Predictions of a model fitted to DFT for possibly hypothetical materials (not first-principles results)

[an ML model of a dielectric-dependent hybrid with spin–orbit coupling] NaTaO₃/La₀.₅Bi₀.₅Sc₀.₅In₀.₅O₃ interface, pseudomorphic on BaSn₀.₅Ti₀.₅O₃(001) (remark: this method failed a lab check): valence band offset of the first layer with respect to the second layer = -0.65 eV
[ML-r2SCAN+rVV10 with HSE06 band edges] InGaAs₂(112) [P-4m2] [zincblende (110)] on Si(100) [Fd-3m], lattice match 4: valence band offset of the film with respect to the substrate = 0.08 eV